Estimates for ideal, clean interfaces

Within ML-r2SCAN+rVV10, Pm-3m LaMg(110) on Cmcm Hf3AlN(010) is found to have a work of separation of 2.49 J/m².

Within ML-r2SCAN+rVV10, Imm2 Cu2SnTe3(010) on Fm-3m Au(111) is found to have a work of separation of 0.97 J/m².

MgCN2(01-12) [R-3m] with a RbHoSe2(10-11) [R-3m] overlayer was studied in ML-r2SCAN+rVV10, where its work of separation equals 0.3 J/m².

Within ML-r2SCAN+rVV10, the In(101)/TiAl-terminated Ti3AlN(001) (antiperovskite structure) interface (remark: this method has passed no lab check, and failed one on pairs that react) is found to have a work of separation of 1.98 J/m².

Within ML-r2SCAN+rVV10, InPO4(112) [Cmcm] with a Ru(0001) [P6_3/mmc] overlayer (remark: this method failed a lab check: work of separation) is found to have a work of separation of 1.37 J/m².

Within ML-r2SCAN+rVV10, Fm-3m NiSi2(111) on P4/mmm FeNi(101) is found to have a work of separation of 3.51 J/m².

P6222 NbSi2(10-10) on Fm-3m NaCl(100) was studied in ML-r2SCAN+rVV10 (remark: this method failed a lab check: work of separation), where its work of separation equals 0.79 J/m².

F-43m NiMnSb(111) on R-3c Al2O3(0001) was studied in ML-r2SCAN+rVV10 (remark: this method failed a lab check: work of separation), where its work of separation equals 1.94 J/m².